Task: estimate the ML-r2SCAN+rVV10 with HSE06 band edges result for P21212 Pd7Se4(100) on Imma Ca3GeO(121) (remark: this method failed a lab check).
Answer: electron Schottky barrier 0.9 eV

Q: What does ML-r2SCAN+rVV10 with HSE06 band edges give for V2AlC (0001) (P63/mmc)/ScAlO3 (100) (Pnma) (remark: this method failed a lab check)?
A: The electron Schottky barrier is 1.9 eV.

Task: estimate the ML-r2SCAN+rVV10 with HSE06 band edges result for Pnma Ru4Si3(001) on Pbam PbZrO3(001) (remark: this method failed a lab check).
Answer: electron Schottky barrier 1.0 eV

Q: What does ML-r2SCAN+rVV10 with HSE06 band edges give for WSi2 (101) (I4/mmm)/ZnSnF6 (01-12) (R-3) (remark: this method failed a lab check)?
A: The electron Schottky barrier is 0.5 eV.

Task: estimate the ML-r2SCAN+rVV10 with HSE06 band edges result for ZrTe (10-10) (P-6m2)/GeO2 (100) (P42/mnm), coincidence cell 3 (remark: this method failed a lab check).
Answer: electron Schottky barrier 0.0 eV

Q: What does ML-r2SCAN+rVV10 with HSE06 band edges give for P63/mcm Hf5Ge3(0001) on P42/mnm MgF2(110) (remark: this method failed a lab check)?
A: The electron Schottky barrier is 1.8 eV.

Q: What does ML-r2SCAN+rVV10 with HSE06 band edges give for Ag (100) (Fm-3m)/Ba3SiO5 (112) (I4/mcm) (remark: this method failed a lab check)?
A: The electron Schottky barrier is 4.0 eV.

Task: estimate the ML-r2SCAN+rVV10 with HSE06 band edges result for YH2 (110) (Fm-3m)/BaS (100) (Fm-3m) (remark: this method failed a lab check).
Answer: electron Schottky barrier 0.1 eV

Task: estimate the ML-r2SCAN+rVV10 with HSE06 band edges result for Zn (0001) (P63/mmc)/InGaP2 (100) (P-4m2) [zincblende (110)] (remark: this method failed a lab check).
Answer: electron Schottky barrier 0.9 eV

Task: estimate the ML-r2SCAN+rVV10 with HSE06 band edges result for Cu2GeTe3 (010) (Imm2)/TeO2 (101) (P41212), coincidence cell 2 (remark: this method failed a lab check).
Answer: electron Schottky barrier 1.4 eV

Q: What does ML-r2SCAN+rVV10 with HSE06 band edges give for Ti5Te4 (110) (I4/m)/InI (010) (Cmcm) (remark: this method failed a lab check)?
A: The electron Schottky barrier is 0.5 eV.

Q: What does ML-r2SCAN+rVV10 with HSE06 band edges give for Nb (100) (Im-3m)/GdGaO3 (100) (Pnma) (remark: this method failed a lab check; 4f levels left out)?
A: The electron Schottky barrier is 1.6 eV.

Task: estimate the ML-r2SCAN+rVV10 with HSE06 band edges result for Co2MnSn (100) (Fm-3m)/TlInTe2 (211) (I4/mcm) (remark: this method failed a lab check).
Answer: electron Schottky barrier 0.2 eV

Task: estimate the ML-r2SCAN+rVV10 with HSE06 band edges result for Nb4N5 (100) (I4/m)/ScVO4 (101) (I41/amd) (remark: this method failed a lab check).
Answer: electron Schottky barrier 0.3 eV

Task: estimate the ML-r2SCAN+rVV10 with HSE06 band edges result for I41md TaAs(101) on R-3m RbHoS2(0001) (remark: this method failed a lab check; 4f levels left out).
Answer: electron Schottky barrier 2.9 eV

Task: estimate the ML-r2SCAN+rVV10 with HSE06 band edges result for NiGe (001) (Pnma)/MgNb2O6 (100) (Pbcn) (remark: this method failed a lab check).
Answer: electron Schottky barrier 1.3 eV

Q: What does ML-r2SCAN+rVV10 with HSE06 band edges give for Pd13Te3 (100) (Fd-3m)/ScAlN2 (110) (Pmc21) [wurtzite (10-10)] (remark: this method failed a lab check)?
A: The electron Schottky barrier is 2.6 eV.

Q: What does ML-r2SCAN+rVV10 with HSE06 band edges give for Ti2AlC (0001) (P63/mmc)/KNdTe2 (10-11) (R-3m), coincidence cell 4 (remark: this method failed a lab check; 4f levels left out)?
A: The electron Schottky barrier is 0.3 eV.

Task: estimate the ML-r2SCAN+rVV10 with HSE06 band edges result for P63/mmc NbSe2(0001) on F-43m BeTe(100) (remark: this method failed a lab check).
Answer: electron Schottky barrier 2.3 eV

Task: estimate the ML-r2SCAN+rVV10 with HSE06 band edges result for V2AlC (0001) (P63/mmc)/SrBi2Ta2O9 (100) (Cmc21) (remark: this method failed a lab check).
Answer: electron Schottky barrier 0.9 eV

Task: estimate the ML-r2SCAN+rVV10 with HSE06 band edges result for ScAl3 (111) (Pm-3m)/Ba3As2O8 (0001) (R-3m) (remark: this method failed a lab check).
Answer: electron Schottky barrier 1.4 eV

Q: What does ML-r2SCAN+rVV10 with HSE06 band edges give for Ir2P (100) (Fm-3m)/AgInTe2 (001) (I-42d) (remark: this method failed a lab check)?
A: The electron Schottky barrier is 0.5 eV.

Task: estimate the ML-r2SCAN+rVV10 with HSE06 band edges result for PtTe2 (0001) (P-3m1)/SrO (100) (Fm-3m) (remark: this method failed a lab check).
Answer: electron Schottky barrier 3.7 eV

Task: estimate the ML-r2SCAN+rVV10 with HSE06 band edges result for PrH2 (111) (Fm-3m)/OsAs2 (010) (Pnnm) (remark: this method failed a lab check; 4f levels left out).
Answer: electron Schottky barrier 0.2 eV